Approximate values: calculated results with some random noise added.

For iron substituted for aluminum or gallium at the interface between AlN and the GaN(0001) substrate (2.85×10¹⁴ cm⁻²), we find the approximate HSE06 hybrid DFT impurity segregation energy (interface minus bulk GaN) to be -0.07 eV.
Question: For the fluorine interstitial at the interface between In0.5Al0.5P and the In0.5Ga0.5P(001) substrate (0.78×10¹⁴ cm⁻²), what is the impurity segregation energy (interface minus bulk In0.5Ga0.5P) in approximate r2SCAN meta-GGA? Answer: -0.60 eV.
According to approximate HSE06 hybrid DFT, the E_b (> 0 is attractive) for neutral defects for Ta on W's site next to a vacancy of W in 2H-WS2 (P63/mmc) equals 0.3 eV.
We report the approximate r2SCAN meta-GGA E(d = 4.9 Å) − E(nearest pair) for q = +2 (lowest found) for a P-on-In antisite defect paired with P-site N in InP as about -0.33 eV.
Based on approximate r2SCAN+rVV10 with HSE06 band edges, the Schottky barrier height for electrons for Ti3B4(001) on an AgAuF4(101) substrate (remark: this method failed a lab check: a barrier's change between two metals on one substrate) is estimated at about 1.5 eV.
With the approximate HSE06 hybrid DFT functional, the metastable trap depth E_c − E_t (-3/-4) for Si-site P paired with Si-site B in β-Si3N4 (remark: some electrons of B_Si–P_Si(-4) may be the host's own; B_Si–P_Si(-4) may not be converged) works out to 0.58 eV.
[approximate HSE06 (VASP, unrelaxed, k points: 2)] The segregation energy with respect to a bulk site for Se substituting for Si in atomic plane 4 of the interface between amorphous Ti0.50(Si,Ge)0.50 and Si0.5Ge0.5 (site 2, coordinated by 2 Ge and 2 Si, sample 13) is about -0.89 eV.
Next is beryllium substituted for gallium or indium at the interface between In0.25Ga0.75N and the GaN(0001) substrate (2.85×10¹⁴ cm⁻²), where approximate r2SCAN meta-GGA puts the energy change on moving the impurity from the interior of GaN to the interior of In0.25Ga0.75N at about -0.38 eV.
Using approximate r2SCAN+rVV10, we find that the work of interfacial separation per unit area for TiN(001) on MgSiN2(100) (β-NaFeO2 structure) (remark: this method failed its lab check) is 2.13 J/m².
The approximate HSE06 hybrid DFT value of the trap level E_t − E_v (-4/-5) for Al-site Mg paired with Al-site C in corundum (Al2O3) (remark: C_Al–Mg_Al(-4) has rearranged away from the named sites; the host may rearrange around C_Al–Mg_Al(-4); C_Al–Mg_Al(-4) may not be converged; C_Al–Mg_Al(-5) has rearranged away from the named sites; the host may rearrange around C_Al–Mg_Al(-5); some electrons of C_Al–Mg_Al(-5) may be the host's own; C_Al–Mg_Al(-5) may not be converged) is about 8.00 eV.
Approximate r2SCAN meta-GGA partitioning energy (bulk Ge minus bulk Si) for Pb in place of Ge or Si at the interface of Ge on Si(110) (1.59×10¹⁴ per cm²): 0.1 eV.
